Estimates for ideal, clean interfaces

According to ML-estimated r2SCAN+rVV10, the WC(11$\bar{2}$0)/Zn$_{2}$PN$_{3}$(100) interface (remark: this method failed a lab check: work of separation) has a work of separation of 2.05 J/m².

At the ML-estimated r2SCAN+rVV10 level, the MgB$_{4}$(001)/InPS$_{4}$(100) interface shows a work of separation of 1.75 J/m².

According to ML-estimated r2SCAN+rVV10, the CuAu$_{3}$(111)/V$_{6}$C$_{5}$(0001) interface has a work of separation of 3.43 J/m².

According to ML-estimated r2SCAN+rVV10, P4/nmm NdOCl(001) on Fm-3m GeTe(100) has a work of separation of 0.44 J/m².

According to ML-estimated r2SCAN+rVV10, P63/mmc Re(10-10) on Pm-3m TiRu(110) has a work of separation of 4.97 J/m².

At the ML-estimated r2SCAN+rVV10 level, the NiAl(110)/BAs(100) interface (remark: this method failed a lab check: work of separation) shows a work of separation of 2.19 J/m².

According to ML-estimated r2SCAN+rVV10, the YbIn(110)/Ir(100) interface has a work of separation of 4.26 J/m².

According to ML-estimated r2SCAN+rVV10, the Rh$_{2}$P(110)/NaYS$_{2}$(10$\bar{1}$1) interface (remark: this method failed a lab check: work of separation) has a work of separation of 1.11 J/m².

According to ML-estimated r2SCAN+rVV10, the HfS$_{3}$(001)/ZnSe(110) interface has a work of separation of 0.22 J/m².

At the ML-estimated r2SCAN+rVV10 level, P63/mmc K3Bi(0001) on F-43m GaSb(110) shows a work of separation of 0.35 J/m².

According to ML-estimated r2SCAN+rVV10, the Y$_{2}$C(10$\bar{1}$4)/NiSb(10$\bar{1}$0) interface has a work of separation of 1.83 J/m².

At the ML-estimated r2SCAN+rVV10 level, the A15 W(110)/t-ZrO$_{2}$(100) interface (remark: this method failed a lab check: work of separation) shows a work of separation of 2.62 J/m².

According to ML-estimated r2SCAN+rVV10, P6/mmm YSi2(10-10) on I4/mmm La2O2Te(101) (remark: this method failed a lab check: work of separation) has a work of separation of 0.6 J/m².

At the ML-estimated r2SCAN+rVV10 level, the YSi(111)/Co$_{2}$MnSi(111) interface shows a work of separation of 3.53 J/m².

According to ML-estimated r2SCAN+rVV10, P4/mmm NbRu(101) on Pbcn Mo2C(101) has a work of separation of 4.8 J/m².

According to ML-estimated r2SCAN+rVV10, P4/mmm BaNb4O6(001) on Pa-3 RuSe2(100) (remark: this method failed a lab check: work of separation) has a work of separation of 1.13 J/m².

At the ML-estimated r2SCAN+rVV10 level, the LiZn(111)/Ti$_{5}$Te$_{4}$(110) interface shows a work of separation of 0.86 J/m².

At the ML-estimated r2SCAN+rVV10 level, R-3m NaScO2(0001) on F-43m GaP(100) shows a work of separation of 0.75 J/m².

According to ML-estimated r2SCAN+rVV10, the Pt(100)/Ti$_{2}$C(100) interface has a work of separation of 4.98 J/m².

According to ML-estimated r2SCAN+rVV10, the TaN(10$\bar{1}$0) (P$\bar{6}$m2)/SnO$_{2}$(101) interface (remark: this method failed a lab check: work of separation) has a work of separation of 1.55 J/m².

At the ML-estimated r2SCAN+rVV10 level, the YbPd(110)/Ni$_{3}$C(01$\bar{1}$2) interface shows a work of separation of 3.11 J/m².

According to ML-estimated r2SCAN+rVV10, the ZrW$_{2}$(100)/MgIn$_{2}$S$_{4}$(100) interface (remark: this method failed a lab check: work of separation) has a work of separation of 3.54 J/m².

At the ML-estimated r2SCAN+rVV10 level, the ZrW$_{2}$(100)/GaSb(100) interface (remark: this method failed a lab check: work of separation) shows a work of separation of 3.23 J/m².

According to ML-estimated r2SCAN+rVV10, the YPt$_{2}$(110)/SrN$_{2}$O$_{6}$(110) interface (remark: this method failed a lab check: work of separation) has a work of separation of 1.55 J/m².

At the ML-estimated r2SCAN+rVV10 level, the SrTl(111)/PrMg(111) interface shows a work of separation of 2.05 J/m².

According to ML-estimated r2SCAN+rVV10, the LaRu$_{2}$(100)/NaAlF$_{4}$(010) interface (remark: this method failed a lab check: work of separation) has a work of separation of 0.67 J/m².

At the ML-estimated r2SCAN+rVV10 level, the TiAl$_{3}$(001)/ZnGeN$_{2}$(010) interface (remark: this method failed a lab check: work of separation) shows a work of separation of 3.15 J/m².

According to ML-estimated r2SCAN+rVV10, the TbHg(100)/MgO(100) interface (remark: this method failed a lab check: work of separation) has a work of separation of 0.85 J/m².

According to ML-estimated r2SCAN+rVV10, the ThO$_{2}$(111)–Ca(001) interface (remark: this method failed a lab check: a work of adhesion's change between two substrates) has a work of separation of 0.95 J/m².

At the ML-estimated r2SCAN+rVV10 level, the Ti$_{3}$O(10$\bar{1}$0)/cubic TaN(100) interface shows a work of separation of 2.72 J/m².

At the ML-estimated r2SCAN+rVV10 level, the β-Co(100)/rhombohedral GeTe(11$\bar{2}$0) interface (remark: this method failed a lab check: work of separation) shows a work of separation of 2.21 J/m².

At the ML-estimated r2SCAN+rVV10 level, the Ti-terminated Ti$_{2}$AlN(0001)–Re(0001) interface (remark: this method has passed no lab check, and failed one on pairs that react) shows a work of separation of 5.55 J/m².